Surrogate-model predictions

ML-predicted r2SCAN+rVV10 gives a film of P6<sub>2</sub>22 NbSi<sub>2</sub>(0001) on F-43m ZnTe(111)B (remark: this method failed a lab check: work of separation) a work of separation of 1.19 J/m². ML-predicted r2SCAN+rVV10 gives a film of Cmcm FeAl<sub>6</sub>(111) on C2/m MgV<sub>2</sub>O<sub>6</sub>(001) (remark: this method failed a lab check: work of separation) a work of separation of 1.64 J/m². ML-predicted r2SCAN+rVV10 predicts that Pm-3m YbPd(110) on R-3m Bi(0001) has a work of separation of 1.17 J/m². ML-predicted r2SCAN+rVV10 gives a film of P6<sub>3</sub>/mmc Ti(0001) on Imm2 Cu<sub>2</sub>GeTe<sub>3</sub>(010) a work of separation of 2.44 J/m². ML-predicted r2SCAN+rVV10 predicts that a film of Fm-3m ErSb(100) on Pm-3m NbO(100) has a work of separation of 2.83 J/m². ML-predicted r2SCAN+rVV10 gives a film of P6<sub>3</sub>/mmc PtSn(10-10) on F-43m ScAuSn(110) (remark: this method failed a lab check: work of separation) a work of separation of 1.87 J/m². ML-predicted r2SCAN+rVV10 predicts that a film of P-3m1 Co<sub>2</sub>AlSi<sub>2</sub>(01-11) on Pm-3m LaMg(111) has a work of separation of 2.35 J/m². ML-predicted r2SCAN+rVV10 predicts that I4mm BaSrTi2O6(110) [perovskite (100)] on P4/nmm LaCuOS(001) has a work of separation of 1.59 J/m². ML-predicted r2SCAN+rVV10 gives Rh(001) on TiSi2(111) (C49 structure) (remark: this method has passed no lab check, and failed one on pairs that react) a work of separation of 4.94 J/m². ML-predicted r2SCAN+rVV10 predicts that F-43m TiNiSn(110) on P42/nmc ZrO2(100) has a work of separation of 1.74 J/m². ML-predicted r2SCAN+rVV10 gives Cmc21 MoP2(010) on P63/mmc NiSb(10-11) a work of separation of 1.89 J/m². ML-predicted r2SCAN+rVV10 predicts that a film of Pm-3m FeNi<sub>3</sub>(111) on P6<sub>3</sub>/mcm Y<sub>5</sub>Ge<sub>3</sub>(0001) has a work of separation of 2.89 J/m². ML-predicted r2SCAN+rVV10 predicts that LiYF<sub>4</sub>(112) covered by Sb(0001) (remark: this method failed a lab check: a work of adhesion's change between two substrates) has a work of separation of 0.23 J/m². ML-predicted r2SCAN+rVV10 gives a film of Pmmn Cu<sub>3</sub>Sn(100) on P-3m1 Sb<sub>2</sub>Te(0001) a work of separation of 0.93 J/m². ML-predicted r2SCAN+rVV10 gives Ima2 Ba2In2O5(100) on I4/mmm Cs2HgO2(001) a work of separation of 0.81 J/m². ML-predicted r2SCAN+rVV10 predicts that a film of Fm-3m Rh(110) on Pm-3m PrHg(110) has a work of separation of 4.11 J/m². ML-predicted r2SCAN+rVV10 gives a film of Fm-3m Th(111) on P2<sub>1</sub>/m TaSe<sub>3</sub>(10-1) a work of separation of 2.18 J/m². ML-predicted r2SCAN+rVV10 predicts that a film of P-3m1 PtSe<sub>2</sub>(0001) on Pm-3m LaCd(100) has a work of separation of 2.36 J/m². ML-predicted r2SCAN+rVV10 predicts that a film of R-3 ZnSnF<sub>6</sub>(01-12) on Cm AlGa<sub>3</sub>N<sub>4</sub>(010) [wurtzite (11-20)] has a work of separation of 1.78 J/m². ML-predicted r2SCAN+rVV10 predicts that I4/mmm Ba4Sb2O(001) on 4H SiC(11-20) has a work of separation of 1.2 J/m². ML-predicted r2SCAN+rVV10 gives a film of P6<sub>3</sub>/mmc Ru(0001) on Fm-3m MgS(100) (remark: this method failed a lab check: work of separation) a work of separation of 1.5 J/m². ML-predicted r2SCAN+rVV10 gives P213 OsSi(100) on Pm-3m Ca3BiN(100) a work of separation of 2.34 J/m². ML-predicted r2SCAN+rVV10 gives a film of Pm-3m HfIr<sub>3</sub>(100) on Pa-3 CuS<sub>2</sub>(100) a work of separation of 3.58 J/m². ML-predicted r2SCAN+rVV10 predicts that a film of P2<sub>1</sub>3 RuGe(100) on P4/mbm KAlF<sub>4</sub>(001) has a work of separation of 0.31 J/m². ML-predicted r2SCAN+rVV10 predicts that Pm-3m HoHg(100) on P42/nmc HfO2(100) (remark: this method failed a lab check: work of separation) has a work of separation of 2.09 J/m². ML-predicted r2SCAN+rVV10 predicts that P21/c Co2Al9(001) on C2/m BiSe2(10-1) (remark: this method failed a lab check: work of separation) has a work of separation of 1.76 J/m². ML-predicted r2SCAN+rVV10 gives NiSi(111) covered by Nb(110) (remark: this method has passed no lab check, and failed one on pairs that react) a work of separation of 4.21 J/m². ML-predicted r2SCAN+rVV10 predicts that a film of P6<sub>3</sub>/mmc Zn(10-10) on Fm-3m PbS(111) (remark: this method failed a lab check: work of separation) has a work of separation of 0.41 J/m². ML-predicted r2SCAN+rVV10 gives a film of Pm-3m TbHg(110) on P-3m1 Sb<sub>2</sub>Te(0001) a work of separation of 1.58 J/m². ML-predicted r2SCAN+rVV10 gives I4/mmm TiAl3(101) on I4/mcm Ta2Ni(110) a work of separation of 4.3 J/m². ML-predicted r2SCAN+rVV10 gives a film of Pm-3m CuAu<sub>3</sub>(110) on Ibam SiSe<sub>2</sub>(010) (remark: this method failed a lab check: work of separation) a work of separation of 0.63 J/m². ML-predicted r2SCAN+rVV10 predicts that Fm-3m Pb(110) on I4/mcm Mo5Ge3(110) has a work of separation of 1.99 J/m².